A fitted model's guesses.

Within ML-DFT-HSE06, rhombohedral TiPb(BO$_{3}$)$_{2}$ in R$\bar{3}$ is found to have an optical permittivity ε$_{opt}$ of 4.3.